Estimates, from a fitted model

# ML-estimated Debye temperature θ_D [K]; ML-estimated melting point [K]; ML-estimated atomic volume [Å³ per atom]; ML-estimated enthalpy of formation from the elements [eV atom⁻¹]
Sn2B5Sb2 = 363, 1145, 16.37, 0.06
La0.99Ce0.01Cu0.4Te2 = 213, 1550, 29.8, -1.4
ReTe2 (R3m) = 166, 1409, 25.2, -0.13
FeTa4S8 = 301, 1653, 17.67, -1.2
Cu2GaZr = 321, 1427, 14.84, -0.41
Ti0.91Zr0.09 = 359, 1747, 18.11, -0.05
RbSbBrCl5 = 134, 523, 30.9, -1.2
Sn5MnCe3 (P6_3/mcm) = 205, 1428, 26.2, -0.69
V3Al0.1Ga0.9 = 408, 1670, 14.09, -0.25
GeSe3 = 170, 664, 27.2, -0.23
NbSe2Pb = 162, 1393, 23.8, -0.8
VTiTaYb = 191, 1404, 19.55, 0.01
SrCu3V2Cl2O8 = 341, 1291, 14.54, -1.9
BaPd0.96Pt0.04Si3 = 351, 1398, 19.84, -0.53
SrLi0.8As0.2Ge (P-6m2) = 285, 1324, 24.4, -0.64
Rh3In2 = 287, 1596, 16.00, -0.37